At the ML-r2SCAN+rVV10 level, amorphous 48.1Al2O3·51.9PbO (remark: a learned potential made the glass) shows a Young's modulus of 67 GPa. According to ML-r2SCAN+rVV10, the (1-10) surface of Si11H10Cl2CuIP2S2 (space group P-1) (from the bulk band edges) has an ionization energy of 5.46 eV. At the ML-r2SCAN+rVV10 level, amorphous Zn58Si28P14 oxide (remark: a learned potential made the glass) shows a Young's modulus of 74 GPa. At the ML-r2SCAN+rVV10 level, tetragonal InGaP2(100) [zincblende (110)]/6H SiC(10-10) (remark: this method failed a lab check) shows a work of separation of 2.62 J/m². At the ML-DFT (r2SCAN) level, Ag4La5 (space group C2, monoclinic) shows a plasma frequency of 2.05 eV. At the ML-r2SCAN+rVV10 level, a dilute Ir impurity in tin (space group R-3m, rhombohedral) shows a heat of solution from its element of 0.97 eV. According to ML-r2SCAN+rVV10 with HSE06 band edges, rock salt-structured LiCl(001) covered by TiAl(101) has an electron barrier of 3.30 eV. According to ML-r2SCAN+rVV10 with HSE06 band edges, cubic Ac(100) on top of rhombohedral TeO3(11-20) (remark: this method failed a lab check) has an electron barrier of -0.26 eV. At the ML-DFT (r2SCAN) level, Pd and Fr on each other's sites in FrPdIO6 (space group P312) (charge: 0) shows an energy to exchange two nearby atoms of 5.37 eV. At the ML-hybrid DFT (HSE06) level, H_{i} in In2CdGeAs4 (space group I-42m, tetragonal) (remark: further charges may be stable) shows a transition level above valence band (+1/0) of 0.47 eV. According to ML-DFT (r2SCAN), SrGe in contact with InAlAs2(001) has an interface energy of -0.41 J/m². According to ML-r2SCAN with hybrid band edges, the Sc0.6Ta0.4S1.9/Ge interface (remark: a learned potential made the glass; this method failed a lab check) has an electron barrier of 1.38 eV. At the ML-r2SCAN+rVV10 level, the MgLi4N2 (10-12) surface (space group P6_3mc, hexagonal) shows a surface energy of 1.10 J/m2. At the ML-hybrid DFT (HSE06) level, H_{i} in WAl2N4 (space group P4_122, tetragonal) (remark: further charges may be stable) shows a transition level above valence band (+1/0) of 1.78 eV. At the ML-DFT (r2SCAN) level, a-Co82Zr9Se9 (remark: a learned potential made the glass) shows a density of 8.34 g/cm³. According to ML-r2SCAN with hybrid band edges, the TiO2/InAs interface (remark: a learned potential made the glass; this method failed a lab check) has an electron barrier of 1.92 eV.